Calculated results with some random noise added

zinc-blende BAs, C_As-Si_B complex | approximate HSE06 | binding energy with pair and constituents neutral 3.45 eV
MgO, interstitial C in charge state 0, rock-salt, unpaired electrons: 2 | approximate r2SCAN | migration energy (in all three dimensions) 2.47 eV
garnet Y3Al5O12, Mo_int carrying total charge +2, unpaired electrons: 2 | approximate r2SCAN | migration barrier (in all three dimensions) 0.64 eV
monoclinic HfO2, complex of Nb replacing a Hf atom and the Hf vacancy | approximate HSE06 (remark: the host may rearrange around Nb_Hf–v_Hf(+1); Nb_Hf–v_Hf can rearrange into a lower defect) | transition level above valence band (+1/-3) 2.1 eV